Machine-learning estimates, not calculations

Calculations on Pb(001) on Al2O3(11−20) (corundum structure) with ML-estimated r2SCAN+rVV10 (remark: this method failed a lab check: a work of adhesion's change between two substrates) yield a work of separation of 0.47 J/m². With ML-estimated r2SCAN+rVV10, we obtain for cubic Ca(110) grown on rock-salt KI(110) (remark: this method failed a lab check: work of separation) a work of separation of 0.33 J/m². Calculations on C49 ZrSi2(001) grown on D03 LaMg3(110) with ML-estimated r2SCAN+rVV10 yield a work of separation of 2.2 J/m². Calculations on CrB-type TaB(010) grown on hexagonal Hf2S(10-12) with ML-estimated r2SCAN+rVV10 yield a work of separation of 4.91 J/m². With ML-estimated r2SCAN+rVV10, we obtain for hexagonal Zr3Al3C5(0001) grown on MAX-phase Ti2GaN(0001) a work of separation of 3.88 J/m². Calculations on R-3m CuInO2(11-20) on Pnma SrZrO3(010) with ML-estimated r2SCAN+rVV10 yield a work of separation of 1.36 J/m². With ML-estimated r2SCAN+rVV10, we obtain for cubic YSb(100) grown on scheelite-type HfGeO4(001) (remark: this method failed a lab check: work of separation) a work of separation of 0.78 J/m². Calculations on F-43m ZnTe(110) on Fm-3m GeTe(110) with ML-estimated r2SCAN+rVV10 yield a work of separation of 0.64 J/m². Calculations on Pm-3m TlCl(100) on P21/c LaTaO4(100) with ML-estimated r2SCAN+rVV10 yield a work of separation of 0.46 J/m². With ML-estimated r2SCAN+rVV10, we obtain for tetragonal AgAlS2(101) grown on wurtzite-stannite Cu2MgSiSe4(010) a work of separation of 0.36 J/m². Calculations on orthorhombic Y4C5(100) grown on tetragonal BaTe2(101) with ML-estimated r2SCAN+rVV10 (remark: this method failed a lab check: work of separation) yield a work of separation of 1.61 J/m².